{"formula": "Pd15PtBi4", "sg": "P4/mmm", "xc": "ML-DFT (PBEsol)", "shear modulus [GPa]": 44.2}
{"formula": "Ru2CuZn2Al", "sg": "C2/m", "xc": "ML-DFT (PBEsol)", "shear modulus [GPa]": 82}
{"formula": "NaP2", "sg": "C2/m", "xc": "ML-r2SCAN meta-GGA", "shear modulus [GPa]": 15.1}
{"formula": "LiCa6Sn3Pd3Pt6", "sg": "R-3m", "xc": "ML-DFT (PBEsol)", "shear modulus [GPa]": 35.8}
{"formula": "Th4Ga3Sn6As3Se9", "sg": "R3m", "xc": "ML-DFT (PBEsol)", "shear modulus [GPa]": 22.9}
{"formula": "CrAl2Ru", "sg": "P4/mmm", "xc": "ML-r2SCAN meta-GGA", "shear modulus [GPa]": 102}
{"formula": "K2Na3GaO8", "sg": "P43212", "xc": "ML-r2SCAN+rVV10", "shear modulus [GPa]": 27.5}
{"formula": "K4Na2Ge3O9", "sg": "P-4m2", "xc": "ML-r2SCAN meta-GGA", "shear modulus [GPa]": 23.8}
{"formula": "CdInAlTe3Se", "sg": "P1", "xc": "ML-r2SCAN+rVV10", "shear modulus [GPa]": 16.5}
{"formula": "YHfZr2Ge4", "sg": "P2/m", "xc": "ML-r2SCAN meta-GGA", "shear modulus [GPa]": 58}
{"formula": "NbTiHfAl2", "sg": "I-4m2", "xc": "ML-r2SCAN meta-GGA", "shear modulus [GPa]": 67}
{"formula": "Si2Ir2Pd6Au", "sg": "Fm-3m", "xc": "ML-r2SCAN meta-GGA", "shear modulus [GPa]": 59}